# Predictions of a model fitted to DFT for materials that may not exist

When the Nb-Al-Zn compound NbAlZn [P-62c, no. 190] is calculated with ML-r2SCAN meta-GGA, the formation energy per atom is -0.30 eV/atom. When the fcc Pt(111)/trigonal CaCd2P2(0001) interface is calculated with ML-r2SCAN+rVV10 with HSE06 band edges (remark: this method failed a lab check), the Schottky barrier to the conduction band is 0.84 eV. When the yttrium silicide Y2Si [Pmma, no. 51] is calculated with ML-r2SCAN meta-GGA, the plasma energy is 1.60 eV. When BiSc7Si8O28 [P1, no. 1] is calculated with ML-r2SCAN meta-GGA, the modulus of rigidity (G) is 69 GPa. When tetragonal FePd(001) deposited on tetragonal CuInSe2(101) is calculated with ML-r2SCAN+rVV10 (remark: this method failed a lab check), the separation work is 2.16 J m⁻². We ran ML-r2SCAN meta-GGA on the manganese cobalt telluride MnCo3Te4 [Cm, no. 8] (remark: without LO-TO splitting) and found that its highest optical phonon frequency at Γ is 226 cm-1. We ran ML-r2SCAN meta-GGA on the Li-Zn-Al compound Li4Zn2Al [R-3m, no. 166] and found that its formation energy per atom is -0.19 eV/atom. We ran ML-r2SCAN meta-GGA on amorphous Si16.5Sc14Al10.7O35.8N22.9 (remark: a learned potential made the glass) and found that its energy of formation is -2.45 eV/atom. We ran ML-r2SCAN meta-GGA on the O-terminated diamond(001)–AuCu3 interface and found that its energy per unit interface area is -0.91 J m⁻². We ran ML-r2SCAN meta-GGA on the (013) facet of FeGe2 (iron digermanide) [Immm, no. 71] and found that its γ_surf is 0.99 J m⁻². When SrZrO3/CaTiO3, (001) orientation, at the in-plane lattice constant of BiLuO3 is calculated with an ML model of a dielectric-dependent hybrid + SOC (remark: this method failed a lab check), the conduction-band edge of the second layer above that of the first layer is -1.81 eV. We ran ML-HSE06 + SOC on Al0.5Ga0.5As0.625Sb0.375/CdS, (001) orientation, at the in-plane lattice constant of InP (remark: this method failed a lab check) and found that its conduction-band edge of the second layer above that of the first layer is -0.91 eV. When Li migration by the interstitial mechanism in Li3AsO4 [C2/c] (charge: 1, path: the easiest) is calculated with ML-r2SCAN on a learned potential's paths, the E_mig is 0.32 eV. We ran ML-r2SCAN with HSE06 band edges on LaGa2 on c-BN(110) (remark: this method failed a lab check) and found that its Schottky barrier to the conduction band is 2.26 eV. We ran ML-r2SCAN meta-GGA on amorphous (La0.73Al0.27)2O3 (remark: a learned potential made the glass) and found that its ε_s is 22.0. We ran ML-r2SCAN on a learned potential's paths on Al migration by the vacancy mechanism in SrPdAl3 [Cmcm] (path: the easiest) and found that its E_mig is 0.77 eV. We ran ML-r2SCAN meta-GGA on the sodium chromium selenide NaCrSe2 [Cc, no. 9] (remark: without LO-TO splitting) and found that its highest optical phonon frequency at Γ is 273 cm-1. We ran ML-r2SCAN+rVV10 on tetragonal Pd4S(100) deposited on orthorhombic Cu2GeTe3(010) (remark: this method failed a lab check) and found that its separation work is 2.05 J m⁻². When a PbSn gate on HfO2, with 2 interfacial O atoms per nm² is calculated with ML-r2SCAN meta-GGA (remark: a learned potential made the glass), the unrelaxed interfacial separation energy per unit area is 1.58 J m⁻². We ran ML-r2SCAN+U on the tungsten tin oxide W2SnO8 [C2/m, no. 12] and found that its formation energy per atom is -2.07 eV/atom. We ran ML-r2SCAN+rVV10 on Cmc21 Ge2ON2(100) on I-4 Cu2ZnSnS4(001), fit 3 (remark: this method failed a lab check) and found that its separation work is 1.83 J m⁻². We ran ML-r2SCAN meta-GGA on the Co-Ni-Pt compound Co2Ni5Pt2 [C2/m, no. 12] and found that its predicted energy band gap is 0.00 eV. When GaAs0.75P0.25/In0.0625Al0.4375Ga0.5As, (001) orientation, at the in-plane lattice constant of In0.25Ga0.75P is calculated with ML-HSE06 + SOC (remark: this method failed a lab check), the valence-band edge of the first layer above that of the second layer is 0.06 eV. When amorphous SiO2/HfO2 with an oxide layer of 75% Ga and 25% Sn is calculated with ML-r2SCAN meta-GGA (remark: a learned potential made the glass; this method failed a lab check; the HfO2 is largely crystalline), the threshold voltage shift is 0.082 V.